{"formula": "CdAl2AcCsTe6", "sg": "P-1, #2", "xc": "ML-r2SCAN+rVV10 and r2SCAN", "highest polar LO phonon frequency [cm-1]": 351}
{"formula": "potassium oxalate", "sg": "P21/c, #14", "xc": "ML-r2SCAN and r2SCAN+rVV10", "highest polar LO phonon frequency [cm-1]": 1663}
{"formula": "SnCdLi4As3P3", "sg": "P-1, #2", "xc": "ML-r2SCAN and r2SCAN+rVV10", "highest polar LO phonon frequency [cm-1]": 430}
{"formula": "GaFeB2O6", "sg": "R-3, #148", "xc": "ML-r2SCAN", "highest polar LO phonon frequency [cm-1]": 1389}
{"formula": "Pt3Zn2O8", "sg": "C2/m, #12", "xc": "ML-r2SCAN", "highest polar LO phonon frequency [cm-1]": 694}
{"formula": "Mn3(NbO4)2", "sg": "P21/c", "xc": "ML-r2SCAN+U and HSE06", "highest polar LO phonon frequency [cm-1]": 857}
{"formula": "pavonite (Bi3AgS5)", "xc": "ML-r2SCAN", "highest polar LO phonon frequency [cm-1]": 293}
{"formula": "ZrTaNb3O12", "sg": "R3c, #161", "xc": "ML-r2SCAN", "highest polar LO phonon frequency [cm-1]": 962}
{"formula": "PbGa4ZnNa2S10", "sg": "I-4, #82", "xc": "ML-r2SCAN+rVV10 and r2SCAN", "highest polar LO phonon frequency [cm-1]": 392}
{"formula": "AlTlSe2", "sg": "I4/mcm, #140", "xc": "ML-r2SCAN and r2SCAN+rVV10", "highest polar LO phonon frequency [cm-1]": 399}
{"formula": "Mo2SrS4", "sg": "Pnma, #62", "xc": "ML-r2SCAN+U and HSE06", "highest polar LO phonon frequency [cm-1]": 402}
{"formula": "Co5La4Si4O22", "sg": "C2/m, #12", "xc": "ML-r2SCAN+U and PBEsol+U", "highest polar LO phonon frequency [cm-1]": 1022}
{"formula": "TiAcKO4", "sg": "P4/nmm, #129", "xc": "ML-r2SCAN", "highest polar LO phonon frequency [cm-1]": 851}
{"formula": "Ni2FeO5Sc", "sg": "Pbam, #55", "xc": "ML-r2SCAN+U and HSE06", "highest polar LO phonon frequency [cm-1]": 717}
{"formula": "Tl3SbO4", "sg": "P63, #173", "xc": "ML-r2SCAN", "highest polar LO phonon frequency [cm-1]": 702}
{"formula": "VNaP2Se6", "sg": "P-1, #2", "xc": "ML-r2SCAN+rVV10 and r2SCAN", "highest polar LO phonon frequency [cm-1]": 493}
{"formula": "PdInCaBaO7", "sg": "P-1, #2", "xc": "ML-r2SCAN+U and HSE06", "highest polar LO phonon frequency [cm-1]": 724}
{"formula": "SrAu2SSe4", "sg": "I222", "xc": "ML-r2SCAN and r2SCAN+rVV10", "highest polar LO phonon frequency [cm-1]": 355}
{"formula": "corundum-type Nb2Co4O9", "xc": "ML-r2SCAN+U and HSE06", "highest polar LO phonon frequency [cm-1]": 778}
{"formula": "TaCrF6", "sg": "Fm-3m, #225", "xc": "ML-r2SCAN", "highest polar LO phonon frequency [cm-1]": 648}
{"formula": "VNaO2F2", "sg": "P21/c, #14", "xc": "ML-r2SCAN", "highest polar LO phonon frequency [cm-1]": 1073}
{"formula": "Ba5Ca5Sn4As12", "sg": "P1", "xc": "ML-r2SCAN+rVV10 and r2SCAN", "highest polar LO phonon frequency [cm-1]": 257}
{"formula": "SSe", "sg": "P42/mmc, #131", "xc": "ML-r2SCAN", "highest polar LO phonon frequency [cm-1]": 428}
{"formula": "Mg3AlN3", "sg": "P4/mmm", "xc": "ML-r2SCAN", "highest polar LO phonon frequency [cm-1]": 850}